Compound	Symmetry	System	Theory	Remark	Result
Cd₂MgSe₃	Imm2	Mg-on-Cd antisite, in the growth that favours it most	ML-r²SCAN+rVV10 with HSE06 band edges	further charges may be stable	defect formation energy at mid-gap 0.02 eV
grossite (CaAl₄O₇)	-	Mg substituting for Al, in the growth that favours it most	ML-r²SCAN with HSE06 band edges	further charges may be stable	defect formation energy at mid-gap 0.66 eV
ordered In₀.₇₅Al₀.₂₅P	I-42m	In-on-Al antisite, in the growth that favours it most	ML-r²SCAN with HSE06 band edges	further charges may be stable	defect formation energy at mid-gap 0.00 eV
Zn₂InRuO₆	C2/c	Al substituting for Zn, in the growth that favours it most	ML-r²SCAN with HSE06 band edges	further charges may be stable	defect formation energy at mid-gap -0.21 eV
B2SiO5	C2/c	O vacancy, in the growth that favours it most	ML-r²SCAN with HSE06 band edges	further charges may be stable	defect formation energy at mid-gap 2.18 eV
W₂As₃S₄	P312	interstitial Ne	an ML model of the study of a defect (r²SCAN+rVV10, against HSE06's band edges)	further charges may be stable	defect formation enthalpy at mid-gap EF under the growth conditions most favourable to the defect 1.43 eV
RbEuPO₄	Pnma	P self-interstitial, in the growth that favours it most	ML-r²SCAN with HSE06 band edges	further charges may be stable	defect formation energy at mid-gap 5.21 eV
ordered Ga₀.₇₅Al₀.₂₅As	P-43m	As-on-Al antisite, in the growth that favours it most	ML-r²SCAN+rVV10 with HSE06 band edges	further charges may be stable	defect formation energy at mid-gap 1.58 eV
LiCd₂InSe₄	Cm	Mn substituting for In	an ML model of the study of a defect (r²SCAN+rVV10, against HSE06's band edges)	further charges may be stable	defect formation enthalpy at mid-gap EF under the growth conditions most favourable to the defect 0.37 eV
ThSbI	R-3m	N on Sb's site	an ML model of the study of a defect (r²SCAN+rVV10, against HSE06's band edges)	further charges may be stable	defect formation enthalpy at mid-gap EF under the growth conditions most favourable to the defect 1.43 eV
SiO2	Pm-3m	P on Si's site	an ML model of the study of a defect (r²SCAN, against HSE06's band edges)	further charges may be stable	defect formation enthalpy at mid-gap EF under the growth conditions most favourable to the defect 0.70 eV
Cu₂HgSiSe₂S₂	Fmm2	F substituting for S, in the growth that favours it most	ML-r²SCAN with HSE06 band edges	further charges may be stable	defect formation energy at mid-gap 1.00 eV
ordered BeGe₀.₅Si₀.₅P₂	I-4	Cu substituting for Be, in the growth that favours it most	ML-r²SCAN with HSE06 band edges	further charges may be stable	defect formation energy at mid-gap 0.67 eV
Fe₂O₃	C2/m	Cu substituting for Fe, in the growth that favours it most	ML-r²SCAN with HSE06 band edges	further charges may be stable	defect formation energy at mid-gap 0.90 eV
ordered Zr₀.₇₅Ti₀.₂₅O₂	I-42m	vanadium substituting for Zr, in the growth that favours it most	ML-r²SCAN with HSE06 band edges	further charges may be stable	defect formation energy at mid-gap 0.57 eV
In2Si2O7	C2/m	Cl on O's site, in the growth that favours it most	ML-r²SCAN with HSE06 band edges	further charges may be stable	defect formation energy at mid-gap 1.35 eV
NiZrWN₄	P2/c	N monovacancy, in the growth that favours it most	ML-r²SCAN with HSE06 band edges	further charges may be stable	defect formation energy at mid-gap 1.25 eV
Cu₂ZnSiTe₄	Pmn2₁	interstitial Co	an ML model of the study of a defect (r²SCAN+rVV10, against HSE06's band edges)	further charges may be stable	defect formation enthalpy at mid-gap EF under the growth conditions most favourable to the defect 2.18 eV
Zn₃InAlSe₆	R3	Al-on-In antisite, in the growth that favours it most	ML-r²SCAN with HSE06 band edges	further charges may be stable	defect formation energy at mid-gap -0.03 eV
ZnBi2TeS3	P1	Bi on Zn's site, in the growth that favours it most	ML-r²SCAN+rVV10 with HSE06 band edges	further charges may be stable	defect formation energy at mid-gap 0.40 eV
Cu2ZnSiSe2S2	C2	Mg on Cu's site	an ML model of the study of a defect (r²SCAN, against HSE06's band edges)	further charges may be stable	defect formation enthalpy at mid-gap EF under the growth conditions most favourable to the defect 1.06 eV
AlAsO₄	Cmcm	As-on-Al antisite, in the growth that favours it most	ML-r²SCAN with HSE06 band edges	further charges may be stable	defect formation energy at mid-gap 1.16 eV
Sr2AlTaO6	I4/m	Ta vacancy, in the growth that favours it most	ML-r²SCAN with HSE06 band edges	further charges may be stable	defect formation energy at mid-gap 2.92 eV
LiYAlVN₄	I-4	Nb substituting for vanadium, in the growth that favours it most	ML-r²SCAN+rVV10 with HSE06 band edges	further charges may be stable	defect formation energy at mid-gap 0.77 eV